Output of a DFT surrogate for known or invented materials:

Task: estimate the ML-TASK result for CsBaTiTaO₆ (space group #156).
Answer: predicted band-gap energy 3.1 eV

Task: estimate the ML-r2SCAN+rVV10 with HSE06 band edges result for rhombohedral aluminum carbide (0001) deposited on monoclinic CaGa₄O₇(201̄).
Answer: hole barrier from Al₄C₃ into CaGa₄O₇ 2.7 eV

Task: estimate the ML-r²SCAN result for the magnesium nitride Mg₃N (space group #221).
Answer: shear modulus of elasticity 43 GPa

Task: estimate the ML-r²SCAN result for neutral V_In in Nb-In compound Nb₃In (space group #63) (In-rich limit).
Answer: energy of formation 3.0 eV